Approximate values from a learned model for real and hypothetical materials (not calculations)

According to ML-r2SCAN+rVV10 with HSE06 band edges, a ZrS3 (001)/CuAlS2 (101) stack has a valence offset (film less substrate) of -0.85 eV. According to ML-r2SCAN+rVV10 with HSE06 band edges, Pmn21 Te2SO7(010) on I-43m Ca4Al6O13(100) has a valence offset (film less substrate) of -2.88 eV. According to ML-r2SCAN+rVV10 with HSE06 band edges, an ilmenite-type CaSnO3 (01-12)/SrGd2O4 (001) stack (remark: 4f levels left out) has a valence offset (film less substrate) of -0.93 eV. At the ML-r2SCAN+rVV10 with HSE06 band edges level, P-3m1 MgI2(0001) on Pnnm RuSb2(010) shows a valence offset (film less substrate) of -1.62 eV.